Task: estimate the ML-HSE06 result for the (0001) surface of LiYO2 in R-3m (from the bulk band edges).
Answer: EA -0.91 eV

Q: What does ML-HSE06 give for a (010) slab of cuspidine-type Nd4Al2O9 (from the bulk band edges) (remark: 4f levels left out)?
A: The EA is 0.56 eV.

Task: estimate the ML-HSE06 result for the (001) surface of Na4MgW3O12 in P-1 (from the bulk band edges).
Answer: EA 1.48 eV

Task: estimate the ML-HSE06 result for a (001) slab of RbTmZnTe3 in Cmcm, #63 (from the bulk band edges) (remark: 4f levels left out).
Answer: EA 2.82 eV

Task: estimate the ML-r2SCAN result for the (101) surface of Rb2Ba3Ti2S5F7 in P212121 (from the bulk band edges).
Answer: EA 3.33 eV

Task: estimate the ML-HSE06 result for a (111) slab of NaY3Cl10 in Fm-3m, #225 (from the bulk band edges).
Answer: EA 2.91 eV

Q: What does ML-r2SCAN+rVV10 give for a (100) slab of Sr5Ga2P6 in Pbam, #55 (from the bulk band edges)?
A: The EA is 2.75 eV.

Q: What does ML-r2SCAN+U give for the (100) surface of V2Ag2F11 in Fm-3m (from the bulk band edges)?
A: The EA is 6.79 eV.

Task: estimate the ML-r2SCAN+U+rVV10 result for a (0001) slab of VBr2 in P-3m1, #164 (from the bulk band edges).
Answer: EA 2.87 eV

Task: estimate the ML-r2SCAN result for a (010) slab of LiSc(IO3)4 in P-1, #2 (from the bulk band edges).
Answer: EA 3.79 eV

Task: estimate the ML-r2SCAN result for a (101) slab of Rb2PtC2 in P4122, #91 (from the bulk band edges).
Answer: EA 1.40 eV

Q: What does ML-HSE06 give for a (100) slab of IrP2 in P21/c, #14 (from the bulk band edges)?
A: The EA is 4.45 eV.

Q: What does ML-HSE06 give for the (132) surface of Rb2XeF8 in Imm2 (from the bulk band edges)?
A: The EA is 4.74 eV.

Task: estimate the ML-r2SCAN+rVV10 result for a (010) slab of CsRbAs2Se6 in Cmc21, #36 (from the bulk band edges).
Answer: EA 3.40 eV

Q: What does ML-HSE06 give for a (100) slab of Ca2BN2H in P4/nmm, #129 (from the bulk band edges)?
A: The EA is 0.14 eV.

Q: What does ML-r2SCAN+U+rVV10 give for a (10-11) slab of HgCl2 in P-3m1, #164 (from the bulk band edges)?
A: The EA is 5.35 eV.